Machine-learning estimates, not calculations

{"formula": "sapphire (Al2O3)", "case": "As on O's site next to Si on O's site", "xc": "ML-HSE06", "binding energy for As_O(-1) + Si_O(-1) → As_O–Si_O(-2) [eV]": 0.73}
{"formula": "zinc-blende GaAs", "sg": "F-43m", "case": "Se_As-V_As pair", "xc": "ML-HSE06", "binding energy (positive if they attract) (between neutral defects) [eV]": 1.3}
{"formula": "h-BN", "sg": "P63/mmc", "case": "As_B-Na_i pair", "xc": "ML-predicted HSE06", "binding energy (positive if they attract) (As_B(0) + Na_i(+1) → As_B–Na_i(+1)) [eV]": 0.69}
{"formula": "bulk 2H-MoS2", "case": "Ge_Mo-P_S pair", "xc": "ML-estimated HSE06", "charge-conserving binding energy for Ge_Mo(-1) + P_S(-1) → Ge_Mo–P_S(-2) [eV]": -0.19}
{"formula": "baddeleyite (ZrO2)", "case": "complex formed by vanadium at an interstitial site and strontium incorporated on the zirconium sublattice", "xc": "ML-estimated hybrid DFT (HSE06)", "E_bind (Fermi level at the host's own trapped hole's level, isolated defects minus complex) [eV]": 0.04}
{"formula": "zinc-blende ZnS", "case": "Mo_Zn-Na_Zn complex", "xc": "surrogate HSE06", "binding energy evaluated at the conduction band's bottom [eV]": -0.14}
{"formula": "baddeleyite-type HfO2", "case": "P_Hf-Sn_Hf pair", "xc": "surrogate HSE06", "binding energy of the +1 complex [eV]": 0.28}
{"formula": "low quartz (SiO2)", "case": "As on Si's site next to interstitial N", "xc": "ML-predicted HSE06", "defect-pair binding energy for As_Si(+1) + N_i(-1) → As_Si–N_i(0) [eV]": 2.57}
{"formula": "diamond-cubic Ge", "sg": "Fd-3m", "case": "Zn on Ge's site next to interstitial O", "xc": "ML-estimated HSE06", "binding energy with the Fermi level at the valence band's top [eV]": 0.21}
{"formula": "hexagonal GaN", "case": "interstitial Cl next to interstitial H", "xc": "surrogate HSE06", "defect-pair binding energy for Cl_i(-1) + H_i(+1) → Cl_i–H_i(0) [eV]": 1.45}
{"formula": "diamond cubic Si", "sg": "Fd-3m", "case": "nearest-neighbour configuration of a single Pt atom replacing Si and substitutional Hf on the Si site", "xc": "ML-HSE06", "binding energy (positive if they attract) (between neutral defects) [eV]": 0.57}
{"formula": "beta-Si3N4", "case": "Be on the Si site paired with Nb substituting for Si", "xc": "surrogate HSE06", "energy released by the reaction Be_Si(-2) + Nb_Si(0) → Be_Si–Nb_Si(-2) [eV]": 0.44}
{"formula": "zinc-blende InP", "case": "nearest-neighbour pair of Nb on the In sublattice and the C_In substitutional defect", "xc": "ML-predicted HSE06", "binding energy in the neutral charge state [eV]": 0.45}
{"formula": "2H-WS2", "case": "single Cu interstitial paired with Cd on the W sublattice at nearest-neighbour distance", "xc": "surrogate HSE06", "energy lowering upon pairing, Cd_W(-3) + Cu_i(+1) → Cd_W–Cu_i(-2) [eV]": 1.68}